LaPtZnGa2 [Imm2] | ML-DFT-r2SCAN | crystal binding energy relative to isolated atoms: 4.14 eV/atom
LiErW2O8 [P2/c, monoclinic] | ML-DFT-r2SCAN | electron Fröhlich coupling constant: 6.1